These notes report only estimates from a machine-learned model of what the named methods would give, not calculations or measurements. Some random noise has been added.

For interstitial Hf adjacent to interstitial Fe (Hf_{i}–Fe_{i}) in rutile tin dioxide (No. 136), ML-predicted hybrid DFT (HSE06) gives the pair binding energy (energy released on pairing) for neutral defects as -0.3 eV.
For a system consisting of a single boron interstitial placed at the Ti5Ge3-on-SiGe(110) interface (remark: an idealized interface), the ML-predicted DFT (r2SCAN) segregation energy (minimum dopant energy over interface sites minus its energy within the semiconductor) is -2.9 eV.
Based on ML-predicted hybrid DFT (HSE06), the binding energy (positive if they attract) (between neutral defects) for the Pt_i–Ag_i center in hexagonal lanthanum sesquioxide is estimated at 1.3 eV.
For the association energy (isolated defects minus complex) for neutral defects of the Cu_La-In_La associate in rhombohedral lanthanum aluminum oxide (R-3c, rhombohedral), ML-predicted hybrid DFT (HSE06) yields 0.3 eV.
This section concerns Br on C's site next to interstitial Sc in 3C-SiC (F-43m), whose E_b for neutral pair from neutral constituents (isolated defects minus complex) in ML-predicted hybrid DFT (HSE06) is -0.62 eV.
Question: For silicon substituting for Mo next to an extra silver atom on the monolayer in single-layer MoS2 (remark: all defects neutral), what is the defect-defect binding energy in ML-predicted hybrid DFT (HSE06)? Answer: 1.9 eV.
According to ML-predicted hybrid DFT (HSE06), the binding energy of the complex (neutral defects, isolated defects minus complex) for Sr on Ge's site next to interstitial Ti in diamond-cubic Ge (Fd-3m) equals 2.23 eV.
When the Rh/Ge(110) interface with tungsten at an interstitial site (remark: an idealized interface) is treated with ML-predicted DFT (r2SCAN), the segregation energy is -3.7 eV.
